Pr15Ga11GeRu2 (space group Cmce) | ML-r²SCAN | maximum ρλ over the transport axes 63 ×10⁻¹⁶ Ω m²
ordered Ba₀.₅Sr₀.₅CaMg₆In (space group R3̄m) | ML-r²SCAN | maximum ρλ over the transport axes 26.2 ×10⁻¹⁶ Ω m²
Li₃Y₂Hf₃Pd (space group Imma) | ML-r²SCAN | maximum ρλ over the transport axes 37.5 ×10⁻¹⁶ Ω m²
La₂Hf₄Y₅ (space group Fmmm) | ML-r²SCAN | maximum ρλ over the transport axes 31.2 ×10⁻¹⁶ Ω m²
La₂Co₄GaSi₃ (space group P4̄m2) | ML-r²SCAN | maximum ρλ over the transport axes 35.5 ×10⁻¹⁶ Ω m²
Y6GaMn2 (space group Immm) | ML-r²SCAN | maximum ρλ over the transport axes 64 ×10⁻¹⁶ Ω m²
Ni6PtAl (space group P4/mmm) | ML-r²SCAN | maximum ρλ over the transport axes 9.6 ×10⁻¹⁶ Ω m²
Ru₃B₂ (space group Immm) | ML-r²SCAN | maximum ρλ over the transport axes 17.5 ×10⁻¹⁶ Ω m²
Ir₅Zr₄Ge (space group P4/mmm) | ML-r²SCAN | maximum ρλ over the transport axes 35.3 ×10⁻¹⁶ Ω m²
Sn₂Ir₅ZnP₂ (space group P4/mbm) | ML-r²SCAN | maximum ρλ over the transport axes 41.7 ×10⁻¹⁶ Ω m²
Sr₂MgGa₅SiC (space group I4̄2d) | ML-r²SCAN | maximum ρλ over the transport axes 58 ×10⁻¹⁶ Ω m²
Zn₂AuF (space group R3m) | ML-r²SCAN | maximum ρλ over the transport axes 88 ×10⁻¹⁶ Ω m²
NiPt₄Ag₄ (space group I4/mmm) | ML-r²SCAN | maximum ρλ over the transport axes 13.5 ×10⁻¹⁶ Ω m²
Y₂Sc₄Cu₃RhPb (space group P4̄m2) | ML-r²SCAN | maximum ρλ over the transport axes 31.1 ×10⁻¹⁶ Ω m²
SrHf₂Pt₂ (space group I4/mmm) | ML-r²SCAN | maximum ρλ over the transport axes 25.4 ×10⁻¹⁶ Ω m²
Cu₂TeSe₄ (space group P4̄2m) | ML-r²SCAN | maximum ρλ over the transport axes 46.2 ×10⁻¹⁶ Ω m²